Values estimated by a neural network for known or invented materials

ML-HSE06 gives a-Si0.5Sc0.36Ta0.07Y0.07O1.279N0.361 (remark: a learned potential made the glass) a predicted gap with tail states of 4.32 eV.